compound	space group	method	bulk elastic modulus [GPa]
NaAsO2NH	R-3	ML-r2SCAN meta-GGA	34.5
tetragonal PuPd2Si2	#139	ML-r2SCAN meta-GGA	132
monoclinic Y5SeS5	#12	ML-r2SCAN meta-GGA	78
monoclinic Sc2SeI4	#12	ML-r²SCAN+rVV10	17.8
Zr6BCl14	Cmce	ML-r²SCAN+D4	26.0
Y38Zn7Sn3Te24	Cmmm	ML-DFT (PBEsol)	65
NiPt7P8	Pm	ML-r2SCAN meta-GGA	184
monoclinic VSb(SO3)4	#14	ML-r2SCAN meta-GGA	31.6
tetragonal Sr5Sc7In11	#123	ML-r2SCAN meta-GGA	47.5
Y6ScSe2S4	Amm2	ML-r2SCAN meta-GGA	90
CdIn2Sb2	R-3m	ML-r²SCAN+rVV10	43.9
NaLi3Cu4Sn16	P4/mcc	ML-r2SCAN meta-GGA	53
RbScF4	Cmc21	ML-r2SCAN meta-GGA	33.3
monoclinic HfCrRu4Co6B6	#6	ML-r2SCAN meta-GGA	266
monoclinic Fe11Mn13O32	#12	ML-r2SCAN meta-GGA	168
TaVWMo3	P21/m	ML-r2SCAN meta-GGA	260